Surrogate-model predictions for real and hypothetical materials:

At the ML-r²SCAN+rVV10 level, a fcc Pt(100)/tetragonal TaO2(100) stack (remark: this method failed a lab check) shows a work of separation of 2.53 J/m².
According to ML-r²SCAN+rVV10 with HSE06 band edges, Pm-3m SrTiO3(100) on F-43m AlAs(100) has a valence offset (film less substrate) of -2.60 eV.
At the ML-r2SCAN level, monoclinic Gd3VO5(OH)3 (P21/m) shows an energy of formation of -2.77 eV per atom.
According to ML-r2SCAN, amorphous Ge35Sn29In27W9 oxide (remark: a learned potential made the glass) has a static dielectric constant of 12.3.